Surrogate-model predictions for real and hypothetical materials.

[ML-RPBE] Mo7FeB16(10-10) slab (P-6m2): energy of carbon adsorption with the revised Perdew–Burke–Ernzerhof (RPBE) functional = 1.72 eV
[ML-r2SCAN+rVV10] RbPuH2Br8 (P-1): m_h = 5.2 m_e
[ML-r2SCAN+rVV10] amorphous Si40Al34Mg26 oxide (remark: a learned potential made the glass): energy of formation = -3.05 eV per atom
[ML-r2SCAN+rVV10] non-crystalline Si0.62Al0.28B0.1O1.1N0.47 (remark: a learned potential made the glass): mass density = 2.64 g cm⁻³
[ML-r2SCAN with hybrid band edges] amorphous Ti0.9Ga0.1O1.95 in contact with 4H-SiC (remark: a learned potential made the glass; this method failed a lab check): electron tunneling barrier = -0.34 eV
[ML-r2SCAN] amorphous SiO2/HfO2 with an oxide layer of 50% Lu and 50% Mg (remark: a learned potential made the glass; this method failed a lab check; the HfO2 is largely crystalline): ΔV_th = -0.292 V
[ML-G0W0 with spin-orbit coupling] Cs2Pd7PbBr20 (C2/c): estimated VBM–CBM gap = 2.10 eV
[ML-r2SCAN] YMg2Ni9 (R-3m): modulus of rigidity = 73 GPa
[ML-r2SCAN] amorphous Al2O3 covered by crystalline Ag3Ta, interfacial oxygen 7 nm⁻² (remark: a learned potential made the glass; this method failed a lab check): effective work function (EWF) = 5.18 eV
[ML-r2SCAN] Tl2B4O7 (P-1), neutral V_Tl, Tl-rich: formation enthalpy = 2.68 eV
[ML-r2SCAN+rVV10 with HSE06 band edges] Fm-3m Au(111) on Pa-3 RuTe2(100) (remark: this method failed a lab check): n-type Schottky barrier = -0.31 eV
[ML-r2SCAN] caesium hexafluoroplatinate(IV) (I4/mmm): m_h = 16.2 m_e